Surrogate-model predictions

[ML-estimated r2SCAN+rVV10] hexagonal CdSe (11-20) with a rhombohedral RbDyO2 (10-14) overlayer: work of separation = 0.62 J m⁻²
[ML-estimated r2SCAN+rVV10] orthorhombic SrCO3 (001) with an orthorhombic CoB (001) overlayer (remark: this method failed a lab check: work of separation): work of separation = 1.2 J m⁻²
[ML-estimated r2SCAN+rVV10] hexagonal YSi2 (11-20) with a hexagonal Dy (10-10) overlayer: work of separation = 2.27 J m⁻²
[ML-estimated r2SCAN+rVV10] cubic Ar (111) with a fcc Cu (111) overlayer (remark: this method failed a lab check: work of separation): work of separation = 0.22 J m⁻²
[ML-estimated r2SCAN+rVV10] tetragonal V3B2 (201) with a hexagonal NbSi2 (10-10) overlayer: work of separation = 4.15 J m⁻²
[ML-estimated r2SCAN+rVV10] hexagonal CdS (11-20) with a tetragonal CoPt (100) overlayer (remark: this method failed a lab check: work of separation): work of separation = 1.5 J m⁻²
[ML-estimated r2SCAN+rVV10] cubic BeSe (100) with a tetragonal Ba3SiO5 (001) overlayer: work of separation = 1.64 J m⁻²
[ML-estimated r2SCAN+rVV10] Cmcm VB(010) on Pmmn CuTe(001): work of separation = 2.25 J m⁻²
[ML-estimated r2SCAN+rVV10] orthorhombic TiSi (110) with an α-Co2Si (001) overlayer: work of separation = 4.31 J m⁻²
[ML-estimated r2SCAN+rVV10] rhombohedral ZnPtF6 (01-12) with a D8m W5Si3 (101) overlayer (remark: this method failed a lab check: work of separation): work of separation = 3.74 J m⁻²
[ML-estimated r2SCAN+rVV10] rhombohedral Bi2Se3 (0001) with a MgCu2-type HfMo2 (111) overlayer (remark: this method failed a lab check: work of separation): work of separation = 2.7 J m⁻²
[ML-estimated r2SCAN+rVV10] tetragonal AgAlS2 (103) with a cubic NaCl (110) overlayer: work of separation = 0.5 J m⁻²
[ML-estimated r2SCAN+rVV10] monoclinic Nb2Se3 (10-1) with an orthorhombic TiSi (210) overlayer: work of separation = 0.96 J m⁻²
[ML-estimated r2SCAN+rVV10] P-31c Ti6O(10-10) on Pm-3m TbHg(111): work of separation = 3.37 J m⁻²
[ML-estimated r2SCAN+rVV10] tetragonal In2S3 (001) with a SiO2 (001) [P4_12_12] overlayer: work of separation = 1.01 J m⁻²
[ML-estimated r2SCAN+rVV10] P21/c MoO2(10-1) on Pnma IrGe(011): work of separation = 0.95 J m⁻²
[ML-estimated r2SCAN+rVV10] P-6m2 WN(0001) on P-1 HfZrO4(101) [baddeleyite (-101)] (remark: this method failed a lab check: work of separation): work of separation = 2.33 J m⁻²
[ML-estimated r2SCAN+rVV10] β-DyH2 (111) with an α-Ti3SiC2 (0001) overlayer: work of separation = 2.67 J m⁻²
[ML-estimated r2SCAN+rVV10] Fe(110) on B-ended Ta2B(001) (CuAl2 structure) (remark: this method has passed no lab check, and failed one on pairs that react): work of separation = 4.94 J m⁻²
[ML-estimated r2SCAN+rVV10] cubic YH2 (111) with a CsCl-type TiRe (110) overlayer: work of separation = 2.81 J m⁻²
[ML-estimated r2SCAN+rVV10] orthorhombic SrCO3 (001) with a MAX-phase V2GaC (0001) overlayer (remark: this method failed a lab check: work of separation): work of separation = 0.97 J m⁻²
[ML-estimated r2SCAN+rVV10] trigonal Mg3Sb2 (0001) with a hexagonal HfB2 (10-11) overlayer (remark: this method failed a lab check: work of separation): work of separation = 1.71 J m⁻²
[ML-estimated r2SCAN+rVV10] hexagonal Dy (10-10) with a cubic YZn (100) overlayer: work of separation = 2.39 J m⁻²
[ML-estimated r2SCAN+rVV10] face-centered cubic Pt (111) with a body-centered cubic Nb (100) overlayer: work of separation = 5.31 J m⁻²
[ML-estimated r2SCAN+rVV10] 3C-Ag (100) with a tetragonal W2B (001) overlayer: work of separation = 3.41 J m⁻²
[ML-estimated r2SCAN+rVV10] cubic BaZrO3 (100) with a tetragonal V8N (100) overlayer (remark: this method failed a lab check: work of separation): work of separation = 2.3 J m⁻²
[ML-estimated r2SCAN+rVV10] P63/mmc Nd(0001) on P6/mmm YCu5(0001): work of separation = 2.55 J m⁻²
[ML-estimated r2SCAN+rVV10] Pm-3m Ba3SnO(110) on P63/mmc MoTe2(0001) (remark: this method failed a lab check: work of separation): work of separation = 0.56 J m⁻²
[ML-estimated r2SCAN+rVV10] cubic GaSb (110) with a cubic MgRh2O4 (110) overlayer: work of separation = 1.87 J m⁻²
[ML-estimated r2SCAN+rVV10] tetragonal HgCdTe2 (100) [zincblende (110)] with a body-centered cubic W (110) overlayer (remark: this method failed a lab check: work of separation): work of separation = 2.13 J m⁻²
[ML-estimated r2SCAN+rVV10] Pm-3m NdCd(100) on Fm-3m Au(111): work of separation = 3.14 J m⁻²
[ML-estimated r2SCAN+rVV10] trigonal SrZn2As2 (10-11) with an orthorhombic AlInN2 (110) [wurtzite (10-10)] overlayer: work of separation = 1.28 J m⁻²